Values estimated by a neural network for materials that may not exist (not calculations)

* C10H8Cl2O3 (space group Cc), (010) face: ML-r²SCAN+rVV10 ionisation energy 5.64 eV
* CaCu2O3 (space group Pnma), (010) surface: ML-r²SCAN+rVV10 ionisation energy 4.49 eV
* Sr3(SO4)2(SeO4) (space group I41/amd), (100) surface: ML-r²SCAN ionisation energy 7.30 eV
* Zn4La2O7 (space group P-1), (001) face: ML-r²SCAN+rVV10 ionisation energy 5.45 eV